Estimates from a network trained on simulations for real and hypothetical materials (not first-principles results)

* rhombohedral Ca4MgGa3 in #166: ML-r²SCAN average imaginary part of the interband relative permittivity (800–2500 nm) 20.0
* monoclinic Y11Co4Sb2Pt5 in #5: ML-r²SCAN average imaginary part of the interband relative permittivity (800–2500 nm) 32.5
* RuRh4As3 in P4/mmm: ML-r²SCAN average imaginary part of the interband relative permittivity (800–2500 nm) 32.6
* orthorhombic Eu2GaSiMo4C14 in #71: ML-r²SCAN average imaginary part of the interband relative permittivity (800–2500 nm) 17.3
* rhombohedral LaGaSn2 in #166: ML-r²SCAN average imaginary part of the interband relative permittivity (800–2500 nm) 54.3
* tetragonal ZrRuNiPt in #123: ML-r²SCAN average imaginary part of the interband relative permittivity (800–2500 nm) 33.0
* orthorhombic NbNi2Pd in #40: ML-r²SCAN average imaginary part of the interband relative permittivity (800–2500 nm) 36.2
* trigonal Mg2NbCu3 in #164: ML-r²SCAN average imaginary part of the interband relative permittivity (800–2500 nm) 43.5
* tetragonal Ru4NIn3 in #139: ML-r²SCAN average imaginary part of the interband relative permittivity (800–2500 nm) 24.1
* hexagonal Fe3Sn2Ni in #191: ML-r²SCAN average imaginary part of the interband relative permittivity (800–2500 nm) 37.5
* orthorhombic MgHfRh4Ge2 in #38: ML-r²SCAN average imaginary part of the interband relative permittivity (800–2500 nm) 24.8
* Sc2Mo in P4/nmm: ML-r²SCAN average imaginary part of the interband relative permittivity (800–2500 nm) 42.1